1. Sr4Y2Cd2In4O15 in P-1, at 300 K: ML-r²SCAN isotopically pure lattice thermal conductivity 3.03 W/(m K)
2. K4MnS3 in Pmma, evaluated at temperature T = 300 K: ML-r2SCAN+rVV10 isotopically pure lattice thermal conductivity 1.18 W/(m K)
3. C6H18ClN3O7S in P31c, evaluated at temperature T = 300 K: ML-r²SCAN isotopically pure lattice thermal conductivity 1.53 W/(m K)
4. Ba2TiO4 in Pnma, evaluated at temperature T = 300 K: ML-r²SCAN isotopically pure lattice thermal conductivity 1.25 W/(m K)
5. CaYFeNbO6 in P21, evaluated at temperature T = 300 K: ML-r2SCAN+U isotopically pure lattice thermal conductivity 3.6 W/(m K)
6. FeRh2AlO6 in R3, at 300 K: ML-r2SCAN+U isotopically pure lattice thermal conductivity 22.4 W/(m K)
7. Zn3CuO4 in Pmn21: ML-r2SCAN+rVV10 mean lattice thermal conductivity with one isotope of each element at 300 K by the Boltzmann equation in r2SCAN 15.3 W/(m K)
8. BaMg2O3 in Immm, evaluated at temperature T = 300 K: ML-r²SCAN isotopically pure lattice thermal conductivity 9.5 W/(m K)
9. Be3TePo2 in P31, temperature: 300: ML-r2SCAN+rVV10 mean lattice thermal conductivity with one isotope of each element at 300 K by the Boltzmann equation in r2SCAN 34 W/(m K)
10. Ca5OS4 in I-4m2: ML-r2SCAN+rVV10 mean lattice thermal conductivity with one isotope of each element at 300 K by the Boltzmann equation in r2SCAN 6.0 W/(m K)
11. PbRuTeO6 in P312, evaluated at temperature T = 300 K: ML-r²SCAN isotopically pure lattice thermal conductivity 3.8 W/(m K)
12. Be2Ge in Fm-3m: ML-r²SCAN mean lattice thermal conductivity with one isotope of each element at 300 K by the Boltzmann equation in r2SCAN 40 W/(m K)
13. AlSi4As in P3m1: ML-r2SCAN+rVV10 mean lattice thermal conductivity with one isotope of each element at 300 K by the Boltzmann equation in r2SCAN 64 W/(m K)
14. Al16Si8Se7S in P-1: ML-r²SCAN mean lattice thermal conductivity with one isotope of each element at 300 K by the Boltzmann equation in r2SCAN 13.2 W/(m K)
15. TlBiP2S7 in P21/c, evaluated at temperature T = 300 K: ML-r²SCAN isotopically pure lattice thermal conductivity 0.47 W/(m K)
16. Cu2GeO4 in P42/nmc, evaluated at temperature T = 300 K: ML-r2SCAN+rVV10 isotopically pure lattice thermal conductivity 16.7 W/(m K)
17. Cs2NaScSb2 in Ibam, evaluated at temperature T = 300 K: ML-r2SCAN+rVV10 isotopically pure lattice thermal conductivity 1.30 W/(m K)
18. PbCdOI2 in P21/c, at 300 K: ML-r²SCAN isotopically pure lattice thermal conductivity 0.59 W/(m K)
19. BeCd3Si4As3P5 in P-1: ML-r2SCAN+rVV10 mean lattice thermal conductivity with one isotope of each element at 300 K by the Boltzmann equation in r2SCAN 9.1 W/(m K)
20. Er2HfS5 in I-4m2, at 300 K: ML-r²SCAN isotopically pure lattice thermal conductivity 3.19 W/(m K)
21. ordered AlAs0.25P0.75 in Amm2, evaluated at temperature T = 300 K: ML-r2SCAN+rVV10 isotopically pure lattice thermal conductivity 53 W/(m K)
22. MgCuP in Pnma, evaluated at temperature T = 300 K: ML-r²SCAN isotopically pure lattice thermal conductivity 2.57 W/(m K)
23. UOBr3 in P42/mnm, evaluated at temperature T = 300 K: ML-r²SCAN isotopically pure lattice thermal conductivity 1.62 W/(m K)
24. LiMgPO4 in Pna21, evaluated at temperature T = 300 K: ML-r²SCAN isotopically pure lattice thermal conductivity 7.1 W/(m K)
25. Ca2LaPaN4 in P-1, evaluated at temperature T = 300 K: ML-r²SCAN isotopically pure lattice thermal conductivity 4.7 W/(m K)
26. Sn7GeB4Se18 in Pm, evaluated at temperature T = 300 K: ML-r2SCAN+rVV10 isotopically pure lattice thermal conductivity 0.60 W/(m K)
27. NiPt2S3 in I-4m2, evaluated at temperature T = 300 K: ML-r2SCAN+rVV10 isotopically pure lattice thermal conductivity 47 W/(m K)
28. Ra2HfO2Se2 in R3m, evaluated at temperature T = 300 K: ML-r²SCAN isotopically pure lattice thermal conductivity 3.5 W/(m K)
29. Bi2PdAs2O7 in Imma, evaluated at temperature T = 300 K: ML-r²SCAN isotopically pure lattice thermal conductivity 1.39 W/(m K)
30. ScGaAlN3 in Cc, temperature: 300: ML-r²SCAN mean lattice thermal conductivity with one isotope of each element at 300 K by the Boltzmann equation in r2SCAN 49 W/(m K)
31. BaSr3Hg4Se4S4 in C2/c, evaluated at temperature T = 300 K: ML-r2SCAN+rVV10 isotopically pure lattice thermal conductivity 0.67 W/(m K)
32. GeC in R3m, evaluated at temperature T = 300 K: ML-r²SCAN isotopically pure lattice thermal conductivity 286 W/(m K)